# Machine-learning estimates for real and hypothetical materials (not calculations)

rhombohedral Cs$_2$LiCrF$_6$ in R$\bar{3}$m; ML-r2SCAN+U; electron effective mass m* 19 mₑ
trigonal Rb$_3$Li(SeO$_3$)$_2$ in P$\bar{3}$m1; ML-r2SCAN; electron effective mass m* 2.0 mₑ
orthorhombic Sr$_3$AsN in Pnma; ML-r2SCAN; electron effective mass m* 0.3 mₑ
monoclinic Ge$_4$H$_2$Cl$_3$O$_4$Rb in P2$_1$/c; ML-r2SCAN+rVV10; electron effective mass m* 1.8 mₑ